ML-r2SCAN predicts that cubic NiInCr₄Se₈ [F4̄3m, #216] has a widest phononic band gap of 9 cm^-1.